Within ML-r2SCAN+rVV10, Mg2CdIn3TeBr13 (P21/c, no. 14) is found to have a mean electron mass of 0.5 m_e. AgHg4F10 (C2/m, no. 12) was studied in ML-DFT-r2SCAN, where its mean electron mass equals 7 m_e. Within ML-r2SCAN+rVV10, Na2LiGaN2 (Ibam) is found to have a mean electron mass of 0.27 m_e. CaOsF5 (C2/c, no. 15) was studied in ML-r2SCAN+U, where its mean electron mass equals 14 m_e. Within ML-r2SCAN+rVV10, B15H17N3O4 (P-1, no. 2) is found to have a mean electron mass of 10 m_e. Within ML-DFT-r2SCAN, Pb2ZrTiO6 (Pm, no. 6) is found to have a mean electron mass of 1.4 m_e. Within ML-DFT-r2SCAN, LaBiO3 (Pnma) is found to have a mean electron mass of 1.2 m_e. Rb3CoBr5 (Pnma, no. 62) was studied in ML-r2SCAN+U+rVV10, where its mean electron mass equals 48 m_e. Within ML-r2SCAN+rVV10, YScS3 (C2, no. 5) is found to have a mean electron mass of 0.7 m_e. Within ML-DFT-r2SCAN, ClAsAl2O8 (C2/m, no. 12) is found to have a mean electron mass of 0.8 m_e. Within ML-DFT-r2SCAN, Cs4BaAs2 (R-3m, no. 166) is found to have a mean electron mass of 0.26 m_e. Within ML-r2SCAN+rVV10, RbAgSn2Br6 (I-4, no. 82) is found to have a mean electron mass of 0.9 m_e. Within ML-r2SCAN+rVV10, Ca3Cu2O4H2 (I4/mmm, no. 139) is found to have a mean electron mass of 0.9 m_e. Li4Ba3Si2N6 (C2/m) was studied in ML-HSE06 with spin-orbit coupling where it matters, over all directions, where its mean electron mass equals 0.8 m_e. Within ML-r2SCAN+rVV10, KNaTiSe3 (Cmcm, no. 63) is found to have a mean electron mass of 1.0 m_e. Sr5As3H (P63/mcm, no. 193) was studied in ML-r2SCAN+rVV10, where its mean electron mass equals 1.0 m_e. C13H20BrNO4 (P-1, no. 2) was studied in ML-r2SCAN+rVV10, where its mean electron mass equals 10 m_e. Within ML-r2SCAN+U+rVV10, Ga2I5Br (P1) is found to have a mean electron mass of 1.2 m_e. Cs4TcMoI2F10 (Pmn21, no. 31) was studied in ML-r2SCAN+rVV10, where its mean electron mass equals 40 m_e. Within ML-r2SCAN+rVV10, KGaHf2O6 (Cmcm, no. 63) is found to have a mean electron mass of 0.6 m_e. Within ML-DFT-r2SCAN, BaHf4N6 (Cmcm) is found to have a mean electron mass of 0.7 m_e. BiAsO2S (P21/c) was studied in ML-DFT-r2SCAN, where its mean electron mass equals 0.6 m_e. Within ML-DFT-r2SCAN, SrPt2Se4 (P21/m, no. 11) is found to have a mean electron mass of 0.5 m_e. Within ML-DFT-r2SCAN, ScAl2CON (P2/c, no. 13) is found to have a mean electron mass of 0.7 m_e. CaW(PO4)2 (C2/m, no. 12) was studied in ML-r2SCAN+U, where its mean electron mass equals 10 m_e. Ca8Bi5At (I-4, no. 82) was studied in ML-DFT-r2SCAN, where its mean electron mass equals 0.6 m_e. Within ML-r2SCAN+rVV10, C5H8As2 (P21/c, no. 14) is found to have a mean electron mass of 1.9 m_e. Within ML-DFT-r2SCAN, CaMn2S4 (Fdd2) is found to have a mean electron mass of 1.0 m_e. Sr2In2O5 (Ima2, no. 46) was studied in ML-DFT-r2SCAN, where its mean electron mass equals 0.3 m_e. Within ML-r2SCAN+rVV10, RbLaNiS3 (Pbca, no. 61) is found to have a mean electron mass of 4 m_e. Within ML-DFT-r2SCAN, YAu3F12 (R-3c, no. 167) is found to have a mean electron mass of 5 m_e. Ca6AlCr3Ti6O24 (C2/c) was studied in ML-r2SCAN+U, where its mean electron mass equals 1.9 m_e.